The following values are all machine-learning estimates of the named functional's results, rather than calculations or measurements. Some random noise has been added.

Our ML-estimated HSE06 hybrid DFT estimate of the association energy for neutral defects (positive = bound) for substitutional Ag complexed with substitutional N in Ge is 1.8 eV.
The ML-estimated HSE06 hybrid DFT data give the E_b (neutral defects, > 0 is attractive) for the Ga_Ge–Mg_Ge center in zinc-blende SiGe (F4̄3m, an ordered alloy) as about 0.76 eV.
Within ML-estimated HSE06 hybrid DFT, the E<sub>b</sub> (isolated defects minus complex) for neutral pair from neutral constituents for Al<sub>Si</sub>-Co<sub>i</sub> in zinc-blende Si<sub>0.5</sub>Ge<sub>0.5</sub> (F-43m, ordered alloy structure) comes to 1.4 eV.
ML-estimated r2SCAN+rVV10 relaxed work of separation for the Os (0001)/MoN (10-10) interface after the addition of N at an areal density of 3.9 nm^-2 (remark: this method has passed no lab check, and failed one on pairs that react): 2.9 J/m².
The ML-estimated r2SCAN+rVV10 functional places the interfacial work of separation for the Cr (110)/KCl (110) stack with Cl at a dose of 1.0e15 cm^-2 between the layers (remark: this method failed a lab check: a work of adhesion's change between two substrates) at 0.2 J/m².
ML-estimated HSE06 hybrid DFT binding energy E_b for neutral pair from neutral constituents (positive if bound) for the complex formed by the W interstitial and Au at a substitutional site in diamond-cubic Ge (Fd-3m, cubic): 1.5 eV.
For the pairing energy (positive means attraction) for neutral pair from neutral constituents for a complex of vanadium incorporated on the Si sublattice and a Ta interstitial in zinc-blende SiGe (F-43m, no. 216, modeled as an ordered alloy), the ML-estimated HSE06 hybrid DFT value is 1.9 eV.
For reference, the ML-estimated HSE06 hybrid DFT binding energy (positive if they attract) (between neutral defects) for a pair made of a gold dopant on a tungsten site and a copper dopant on a tungsten site in 2H-WS2 is about 0.61 eV.
For the association energy (energy released on pairing, with all species neutral) of an adsorbed Hf atom with one Sc atom adsorbed on the sheet as its nearest neighbour in 1L WSe2, ML-estimated HSE06 hybrid DFT yields about 3.2 eV.
